ML-r2SCAN meta-GGA gives glassy Sr$_{0.49}$Si$_{0.33}$Ta$_{0.09}$Al$_{0.09}$O$_{1.51}$ (remark: a learned potential made the glass) a formation energy E$_{f}$ of -3.18 eV per atom.
ML-r2SCAN meta-GGA predicts that amorphous Si43Ti37Y20 oxynitride with 11% N (remark: a learned potential made the glass) has a formation energy E$_{f}$ of -2.92 eV per atom.
ML-r2SCAN meta-GGA predicts that glassy La$_{0.55}$Si$_{0.34}$Mg$_{0.11}$O$_{1.615}$ (remark: a learned potential made the glass) has a formation energy E$_{f}$ of -3.41 eV per atom.
ML-r2SCAN meta-GGA gives glassy Si$_{0.57}$Mg$_{0.37}$Ti$_{0.06}$O$_{1.63}$ (remark: a learned potential made the glass) a formation energy E$_{f}$ of -2.93 eV per atom.
ML-r2SCAN meta-GGA gives glassy SiTaTiO$_{x}$N$_{y}$ (Si:Ta:Ti = 76:18:6, O:N = 61:39) (remark: a learned potential made the glass) a formation energy E$_{f}$ of -2.10 eV per atom.
ML-r2SCAN meta-GGA predicts that glassy SiTaScO$_{x}$N$_{y}$ (Si:Ta:Sc = 86:9:5, O:N = 61:39) (remark: a learned potential made the glass) has a formation energy E$_{f}$ of -2.11 eV per atom.
ML-r2SCAN meta-GGA gives glassy Si$_{0.48}$Ta$_{0.39}$Al$_{0.13}$O$_{2.13}$ (remark: a learned potential made the glass) a formation energy E$_{f}$ of -2.94 eV per atom.
ML-r2SCAN+D3 gives glassy Ge$_{0.18}$Sb$_{0.18}$S$_{0.64}$ (remark: a learned potential made the glass) a formation energy E$_{f}$ of -0.26 eV per atom.
ML-r2SCAN+D3 gives glassy Si$_{0.22}$As$_{0.36}$S$_{0.42}$ (remark: a learned potential made the glass) a formation energy E$_{f}$ of -0.30 eV per atom.
ML-r2SCAN+D3 gives glassy Si$_{0.08}$Sb$_{0.15}$Te$_{0.53}$S$_{0.24}$ (remark: a learned potential made the glass) a formation energy E$_{f}$ of -0.11 eV per atom.
ML-r2SCAN+D3 predicts that glassy Ge$_{0.09}$Si$_{0.24}$Te$_{0.67}$ (remark: a learned potential made the glass) has a formation energy E$_{f}$ of 0.04 eV per atom.
ML-r2SCAN+D3 predicts that amorphous Sn15As9Te76 (remark: a learned potential made the glass) has a formation energy E$_{f}$ of 0.03 eV per atom.